Estimated by a model fitted to DFT

Within surrogate r2SCAN+rVV10, a film of MgBe2N2(0001) [P-3m1] on MgSiAs2(100) [I-42d] is found to have an interfacial work of separation of 1 J m⁻².

a film of LuRh2(100) [Fd-3m] on ZrRu(100) [Pm-3m] was studied in surrogate r2SCAN+rVV10, where its interfacial work of separation equals 4.7 J m⁻².

Within surrogate r2SCAN+rVV10, a film of AgScSe2(0001) [P-3m1] on La3TaO7(110) [Cmcm] is found to have an interfacial work of separation of 1.6 J m⁻².

Pna21 MgGeN2(010) on P-4m2 Ga2AsP(100) [zincblende (110)] was studied in surrogate r2SCAN+rVV10, where its interfacial work of separation equals 1.5 J m⁻².

Within surrogate r2SCAN+rVV10, a film of RbCl(100) [Fm-3m] on MgTa2O6(100) [P42/mnm] is found to have an interfacial work of separation of 0.5 J m⁻².

Within surrogate r2SCAN+rVV10, a film of Co2MnSn(111) [Fm-3m] on Ru(10-10) [P63/mmc] is found to have an interfacial work of separation of 4.8 J m⁻².

a film of HgF2(110) [Fm-3m] on NaCl(110) [Fm-3m] was studied in surrogate r2SCAN+rVV10, where its interfacial work of separation equals 0.9 J m⁻².

a film of CoPt(001) [P4/mmm] on YZn(100) [Pm-3m] was studied in surrogate r2SCAN+rVV10, where its interfacial work of separation equals 3.9 J m⁻².

Within surrogate r2SCAN+rVV10, a film of BN(0001) [P63/mmc] on ThNiSn(110) [F-43m] is found to have an interfacial work of separation of 0.4 J m⁻².

Within surrogate r2SCAN+rVV10, a film of BP(110) [F-43m] on BaZnF4(110) [Cmc21] is found to have an interfacial work of separation of 0.9 J m⁻².

Within surrogate r2SCAN+rVV10, a film of Ir2P(110) [Fm-3m] on PdGa(110) [P213] is found to have an interfacial work of separation of 3.2 J m⁻².

a film of LaRh2(111) [Fd-3m] on CrB4(001) [Pnnm] was studied in surrogate r2SCAN+rVV10, where its interfacial work of separation equals 3.2 J m⁻².

Within surrogate r2SCAN+rVV10, a film of TiGa3(101) [I4/mmm] on Ti2N(110) [P42/mnm] is found to have an interfacial work of separation of 3.9 J m⁻².

an Os(0001) coating on thortveitite-structured Y2Si2O7(111) was studied in surrogate r2SCAN+rVV10 (remark: this method failed a lab check: a work of adhesion's change between two substrates), where its interfacial work of separation equals 1 J m⁻².

Within surrogate r2SCAN+rVV10, a film of Co2AlSi2(0001) [P-3m1] on InSe(0001) [P63/mmc] (remark: this method failed a lab check: work of separation) is found to have an interfacial work of separation of 0.3 J m⁻².

Within surrogate r2SCAN+rVV10, a film of AuSn(10-10) [P63/mmc] on BaNb7O9(001) [P4/mmm] is found to have an interfacial work of separation of 0.9 J m⁻².

a film of MgF2(100) [P42/mnm] on LiZnN(100) [F-43m] was studied in surrogate r2SCAN+rVV10, where its interfacial work of separation equals 0.5 J m⁻².

a film of Li3As(10-10) [P63/mmc] on SnS(100) [Pnma] was studied in surrogate r2SCAN+rVV10, where its interfacial work of separation equals 0.5 J m⁻².

a film of B6O(10-11) [R-3m] on NbBO4(110) [I41/amd] was studied in surrogate r2SCAN+rVV10, where its interfacial work of separation equals 3.3 J m⁻².

Within surrogate r2SCAN+rVV10, a film of NiSi2(111) [Fm-3m] on TmIn3(111) [Pm-3m] is found to have an interfacial work of separation of 2 J m⁻².

a film of CuRhO2(10-14) [R-3m] on Cu2ZnGeSe4(101) [I-42m] was studied in surrogate r2SCAN+rVV10, where its interfacial work of separation equals 1.1 J m⁻².

Within surrogate r2SCAN+rVV10, a film of CuSe2(010) [Pnnm] on PbSe(111) [Fm-3m] (remark: this method failed a lab check: work of separation) is found to have an interfacial work of separation of 0.3 J m⁻².

Within surrogate r2SCAN+rVV10, I41/amd Sn(101) on Fd-3m LaNi2(111) is found to have an interfacial work of separation of 2.5 J m⁻².

a film of Co2AlSi2(0001) [P-3m1] on Bi4O7(010) [P-1] was studied in surrogate r2SCAN+rVV10 (remark: this method failed a lab check: work of separation), where its interfacial work of separation equals 1.6 J m⁻².